These calculated values have been blurred a little, so none is exact

rhombohedral LaAlO3, nearest-neighbor pair of an O vacancy and a vacancy on the O site
functional: approximate HSE06
binding energy (positive if they attract) (v_O(+2) + v_O(+2) → v_O–v_O(+4)): -0.37 eV

wurtzite GaN, Al atom occupying a Ga site paired with Cd replacing a Ga atom
functional: approximate HSE06
energy of the 0/-1 transition above the valence band top: 0.28 eV

C-type Y2O3, 1NN complex of one F atom in place of a host O atom with one Si atom in place of a host Y atom
functional: approximate HSE06
binding energy (positive if they attract) (F_O(+1) + Si_Y(-1) → F_O–Si_Y(0)): 0.8 eV

m-HfO2, N occupying one O site and a vacant O site on neighbouring sites
functional: approximate HSE06
transition level below conduction band (+4/+3): 3.91 eV

4H-SiC, O_C-S_C complex
functional: approximate HSE06
binding energy (positive if they attract) (O_C(0) + S_C(0) → O_C–S_C(0)): 0.41 eV

wurtzite AlN (P63mc), 1NN complex of a single Al vacancy with a single Zr atom replacing Al
functional: approximate HSE06
remark: v_Al can rearrange into a lower defect
association energy for Zr_Al(+1) + v_Al(+1) → Zr_Al–v_Al(+2): -0.34 eV

SnO2, interstitial Ti in charge state +3, rutile, unpaired electrons: 1
functional: approximate r2SCAN
remark: At the lowest form or the saddle a carrier is only weakly bound, and spreads over much of the supercell
migration barrier (along [0 0 1]): 0.48 eV

baddeleyite (ZrO2), Cl_O-Ta_Zr pair
functional: approximate HSE06
E(+1/0) − E_VBM: 4.34 eV